Surrogate-model predictions

Cmmm Ta5B6(010) on P63/m Nb3S4(10-10)
functional: estimated r²SCAN+rVV10
work of separation: 2.6 J m⁻²

ErAs(100)/ScB2(10-11) interface
functional: estimated r²SCAN+rVV10
work of separation: 1.7 J m⁻²

Cr5B3(001)/HgF2(110) interface
functional: estimated r²SCAN+rVV10
remark: this method failed a lab check: work of separation
work of separation: 4.4 J m⁻²

Fm-3m Ir(100) on Pm-3m RuAl(100)
functional: estimated r²SCAN+rVV10
work of separation: 5.6 J m⁻²

P-6m2 MoC(10-10) on I4/mmm Pa(110)
functional: estimated r²SCAN+rVV10
work of separation: 5.3 J m⁻²

SrZn2As2(0001)/hexagonal MoTe2(0001) interface
functional: estimated r²SCAN+rVV10
work of separation: 0.4 J m⁻²

4H SiC(0001)A/Zr2N2S(0001) interface
functional: estimated r²SCAN+rVV10
work of separation: 4.1 J m⁻²

Fm-3m TbN(100) on Pm-3m CsPbCl3(100)
functional: estimated r²SCAN+rVV10
work of separation: 0.7 J m⁻²

Y3Ge5(011)/Ni3S2(10-11) interface
functional: estimated r²SCAN+rVV10
work of separation: 1.7 J m⁻²

Cmc21 BaMgF4(010) on Fd-3m Ge(110)
functional: estimated r²SCAN+rVV10
work of separation: 0.4 J m⁻²

P63/m Ba4Ta2O9(10-12) on Pna21 ZnCl2(110)
functional: estimated r²SCAN+rVV10
work of separation: 1 J m⁻²

Cmcm Pd3S(111) on P42/mnm SnO2(100)
functional: estimated r²SCAN+rVV10
remark: this method failed a lab check: work of separation
work of separation: 1.2 J m⁻²

Fm-3m NaI(110) on I-42d CuInTe2(110)
functional: estimated r²SCAN+rVV10
work of separation: 0.5 J m⁻²

Ta2B(001)/IrP3(100) interface
functional: estimated r²SCAN+rVV10
remark: this method failed a lab check: work of separation
work of separation: 4.3 J m⁻²

Ni3B(010)/YbPd(110) interface
functional: estimated r²SCAN+rVV10
work of separation: 3 J m⁻²

RuAl(100)/Sr3Ti2O7(001) interface
functional: estimated r²SCAN+rVV10
remark: this method failed a lab check: work of separation
work of separation: 1.6 J m⁻²